Estimated by a model fitted to DFT

{"compound": "ScAlO3(001) with an AlSb(110) overlayer", "method": "estimated r2SCAN+rVV10", "work of separation [J/m²]": 0.86}
{"compound": "CaMg2Sb2(0001) with a Fe4N(111) overlayer", "method": "estimated r2SCAN+rVV10", "remark": "this method failed a lab check: work of separation", "work of separation [J/m²]": 1.72}
{"compound": "Al(001) in contact with wolframite-type InTaO4(010)", "method": "estimated r2SCAN+rVV10", "remark": "this method failed a lab check: a work of adhesion's change between two substrates", "work of separation [J/m²]": 1.68}
{"compound": "Ta2GaC(0001) with an α-W(111) overlayer", "method": "estimated r2SCAN+rVV10", "work of separation [J/m²]": 4.92}
{"compound": "LaH2(110) with a MgAu(110) overlayer", "method": "estimated r2SCAN+rVV10", "work of separation [J/m²]": 1.27}
{"compound": "Pm-3m VIr3(100) on P63/mmc Ti3SiC2(0001)", "method": "estimated r2SCAN+rVV10", "work of separation [J/m²]": 6.3}
{"compound": "P21/c NdPO4(010) on P63/mmc GaSe(0001)", "method": "estimated r2SCAN+rVV10", "work of separation [J/m²]": 0.23}
{"compound": "BPO4(100) with an In(001) overlayer", "method": "estimated r2SCAN+rVV10", "remark": "this method failed a lab check: work of separation", "work of separation [J/m²]": 0.27}
{"compound": "Zr5Te4(110) with an YAg(110) overlayer", "method": "estimated r2SCAN+rVV10", "work of separation [J/m²]": 1.46}
{"compound": "WSi2(101) with an YCu5(10-10) overlayer", "method": "estimated r2SCAN+rVV10", "work of separation [J/m²]": 2.92}
{"compound": "Ir(001) in contact with ilmenite-type MgTiO3(10−14)", "method": "estimated r2SCAN+rVV10", "remark": "this method failed a lab check: a work of adhesion's change between two substrates", "work of separation [J/m²]": 1.3}
{"compound": "P63/mmc Co(0001) on P63/mcm Y5Ge3(0001)", "method": "estimated r2SCAN+rVV10", "work of separation [J/m²]": 2.86}
{"compound": "ScVO4(101) with a Ca3SiO(001) overlayer", "method": "estimated r2SCAN+rVV10", "work of separation [J/m²]": 1.79}
{"compound": "Rh(001) in contact with Al2O3(11−20) (corundum type)", "method": "estimated r2SCAN+rVV10", "remark": "this method failed a lab check: a work of adhesion's change between two substrates", "work of separation [J/m²]": 1.62}
{"compound": "Ag(111) on YSi(111) (CrB structure)", "method": "estimated r2SCAN+rVV10", "remark": "this method has passed no lab check, and failed one on pairs that react", "work of separation [J/m²]": 1.73}
{"compound": "TaSb2(20-1) with an AuSn(0001) overlayer", "method": "estimated r2SCAN+rVV10", "work of separation [J/m²]": 1.52}
{"compound": "Rh(001) in contact with α-MoB-type MoB(112)", "method": "estimated r2SCAN+rVV10", "remark": "this method has passed no lab check, and failed one on pairs that react", "work of separation [J/m²]": 4.94}
{"compound": "MgF2(101) with a FeF2(101) overlayer", "method": "estimated r2SCAN+rVV10", "work of separation [J/m²]": 1.77}
{"compound": "Ta(100) with a HfH2(101) overlayer", "method": "estimated r2SCAN+rVV10", "work of separation [J/m²]": 2.98}
{"compound": "AgLaOS(001) with a Cu(100) overlayer", "method": "estimated r2SCAN+rVV10", "remark": "this method failed a lab check: work of separation", "work of separation [J/m²]": 1.84}
{"compound": "TaBO4(110) with a hexagonal Co(10-11) overlayer", "method": "estimated r2SCAN+rVV10", "remark": "this method failed a lab check: work of separation", "work of separation [J/m²]": 1.36}
{"compound": "Im-3m Nb(110) on I4/m Ti5Te4(110)", "method": "estimated r2SCAN+rVV10", "work of separation [J/m²]": 2.11}
{"compound": "Pm-3m NbIr3(110) on Pmc21 AlGaN2(100) [wurtzite (11-20)]", "method": "estimated r2SCAN+rVV10", "remark": "this method failed a lab check: work of separation", "work of separation [J/m²]": 2.76}
{"compound": "InN(11-20) with a TaN(10-11) (P-6m2) overlayer", "method": "estimated r2SCAN+rVV10", "remark": "this method failed a lab check: work of separation", "work of separation [J/m²]": 3.71}